* Rb₂₈Sr₂Ag₇Bi₁₅Au₈ (P1̄, no. 2): ML-HSE06 predicted bandgap energy 1.23 eV
* NaBiMgF₆ (P3, no. 143): ML-HSE06 predicted bandgap energy 6.63 eV
* K3Bi2InS6 (C2/m): ML-HSE06 predicted bandgap energy 2.53 eV
* Sr₁₆Li₈Sb₇AsO₈ (C2/m, no. 12): ML-DD-r²SCANH with spin-orbit coupling predicted bandgap energy 1.92 eV
* Li₂HgIn₄O₁₂ (P2₁/c, no. 14): ML-HSE06 predicted bandgap energy 2.73 eV
* K₁₄Ca₁₇O₂₄ (P1, no. 1): ML-HSE06 predicted bandgap energy 3.63 eV
* PrCuGa (P63/mmc): ML-HSE06 (remark: 4f levels left out) predicted bandgap energy 0.00 eV
* aleksite (PbBi₂Te₂S₂): ML-HSE06 predicted bandgap energy 0.88 eV
* PbAc₂Br₈ (C2/m, no. 12): ML-HSE06 predicted bandgap energy 4.14 eV
* Tb₃ScBeZnS₈ (I4mm, no. 107): ML-G0W0 with spin-orbit coupling (remark: 4f levels left out) predicted bandgap energy 1.87 eV
* CsLiBe₂I₃HCl₂ (C2, no. 5): ML-GW (G₀W₀@r²SCAN) predicted bandgap energy 6.73 eV
* W₄B₄Se₁₁Sb (P3̄m1, no. 164): an ML model of an optimally tuned hybrid with spin-orbit coupling predicted bandgap energy 1.17 eV
* Sc₂S₃ (R3̄c, no. 167): ML-DD-r²SCANH with spin-orbit coupling predicted bandgap energy 2.90 eV
* KSnSe₂ (I4/mcm, no. 140): ML-HSE06 predicted bandgap energy 0.00 eV
* Li₈Fe₃Cu₉O₁₆ (Cm, no. 8): ML-DD-RSH-CAM predicted bandgap energy 2.40 eV
* CrPbF₅ (Immm, no. 71): ML-HSE06 predicted bandgap energy 4.75 eV